Surrogate-model predictions

With ML-estimated r2SCAN+rVV10, we obtain for orthorhombic RuGa<sub>2</sub> (010) with a cubic iron (110) overlayer (remark: this method failed a lab check: work of separation) a work of separation per unit area of 3.4 J/m^2.
Calculations on trigonal platinum diselenide (0001) with a hexagonal Pt<sub>2</sub>B (0001) overlayer with ML-estimated r2SCAN+rVV10 yield a work of separation per unit area of 1.1 J/m^2.
With ML-estimated r2SCAN+rVV10, we obtain for tetragonal strontium disulfide (112) with a hexagonal niobium nitride (10-12) overlayer (remark: this method failed a lab check: work of separation) a work of separation per unit area of 3.9 J/m^2.
With ML-estimated r2SCAN+rVV10, we obtain for cubic niobium carbide (100) with a tetragonal SrNb<sub>4</sub>O<sub>6</sub> (001) overlayer a work of separation per unit area of 1.2 J/m^2.
With ML-estimated r2SCAN+rVV10, we obtain for cubic SrHg (111) with a hexagonal molybdenum monocarbide (10-10) overlayer a work of separation per unit area of 2 J/m^2.
With ML-estimated r2SCAN+rVV10, we obtain for trigonal CaZn<sub>2</sub>P<sub>2</sub> (0001) with a hexagonal indium nitride (0001)A overlayer a work of separation per unit area of 1.9 J/m^2.
Calculations on a sodium (110) coating on Ta-terminated tantalum nitride (0001) (tungsten carbide type) with ML-estimated r2SCAN+rVV10 (remark: this method has passed no lab check, and failed one on pairs that react) yield an interface separation energy of 1.8 J/m^2.
Calculations on cubic Laves phase HfMo<sub>2</sub> (111) with a rhombohedral nickel subsulfide (21-31) overlayer with ML-estimated r2SCAN+rVV10 yield a work of separation per unit area of 3.5 J/m^2.